Surrogate-model predictions

When Im-3m V(110) on Fm-3m PtIn2(110) is calculated with surrogate r²SCAN+rVV10, the work of separation is 3.18 J/m². When Pm-3m YPt3 (100) grown on Pm-3m BaSnO3 (100) is calculated with surrogate r²SCAN+rVV10 (remark: this method failed a lab check: work of separation), the work of separation is 3.24 J/m². We ran surrogate r²SCAN+rVV10 on Pm-3m MgAg (111) grown on R-3m Bi2Se3 (0001) (remark: this method failed a lab check: work of separation) and found that its work of separation is 1.27 J/m². We ran surrogate r²SCAN+rVV10 on Pbcn Mo2C (101) grown on P6_3/mmc Mo2GaC (0001) and found that its work of separation is 4.92 J/m². When Pm-3m ZrRu(111) on Fm-3m Co2FeAl(111) is calculated with surrogate r²SCAN+rVV10, the work of separation is 4.27 J/m². We ran surrogate r²SCAN+rVV10 on Fm-3m BaF2 (111) grown on P-3m1 Li2CeP2 (0001) and found that its work of separation is 0.91 J/m². When P6/mmm LaGa2 (0001) grown on R-3 SbI3 (0001) is calculated with surrogate r²SCAN+rVV10 (remark: this method failed a lab check: work of separation), the work of separation is 2.23 J/m². We ran surrogate r²SCAN+rVV10 on Pnma Co2Si(001) on R-3m Bi2Se3(0001) (remark: this method failed a lab check: work of separation) and found that its work of separation is 1.42 J/m².